# Neural-network predictions for possibly hypothetical materials

With ML-r2SCAN+rVV10 and r2SCAN, we obtain for Al₂HgTeS₃ (No. 1) an electron Frohlich coupling of 0.82.